GaN(000$\bar{1}$) with a ZrGe overlayer by ML-r2SCAN → areal energy density of the interface 0.89 J/m2
c-BN(001) with an IrTe$_2$ overlayer by ML-r2SCAN → areal energy density of the interface 4.52 J/m2